YRh/AlN(10-10) contact; ML-r²SCAN with HSE06 band edges (remark: this method failed a lab check); ΦBn: 2.58 eV
BeSe(110) on a LiPd(10-11) substrate; ML-r²SCAN+rVV10 (remark: this method failed a lab check); work of separation: 1.21 J/m²
a-In0.8Hf0.15Ga0.05O1.575; ML-r²SCAN+rVV10 (remark: a learned potential made the glass); material density: 7.25 g/cm³
Pt2Si/SiGe(100) contact; ML-r²SCAN with HSE06 band edges (remark: this method failed a lab check); ΦBn: 0.81 eV
Tb2MgSe4 (Fd-3m, cubic), (311) surface plane; ML-r²SCAN+rVV10 (remark: 4f levels left out); ionization energy: 5.33 eV
Cs2RbLuH6 (Fm-3m, cubic), (210) surface plane, from the bulk band edges; ML-r²SCAN; ionization energy: 4.04 eV
Ti16O31 (Imm2, orthorhombic); ML-r²SCAN; Drude plasma energy ħΩ_p: 0.85 eV
β-gallia-structured Al2O3(100)–Ce(111) interface; ML-r²SCAN+rVV10 with HSE06 band edges; ΦBn: 1.57 eV
NaIn2Mn (P4/mmm, tetragonal), (211) surface plane; ML-r²SCAN+rVV10; E_surf: 0.70 J/m²
Ti3Pt in contact with a-HfO2; ML-r²SCAN (remark: a learned potential made the glass); work per unit area to separate the interface without relaxation: 3.73 J/m²
SnS2 (R-3m), (0001) surface; ML-r²SCAN+D4; ionization energy: 6.99 eV
CdZr4(AsO4)6 (R-3, rhombohedral), at 300 K; ML-r²SCAN; isotopically pure lattice thermal conductivity: 1.08 W/mK
ZnBiAlAs2Te (P63mc, hexagonal); ML-r²SCAN+rVV10; shear elastic modulus: 26.7 GPa
Sr7CaP4At4 (Imma); ML-HSE; predicted band gap Eg: 2.15 eV
Sc2SnTe3Se (R3m, rhombohedral), neutral selenium vacancy, Se-rich; ML-r²SCAN+rVV10; defect formation energy: 3.89 eV
Y4MgRu3 (P4/mmm, tetragonal); ML-r²SCAN; shear elastic modulus: 39.0 GPa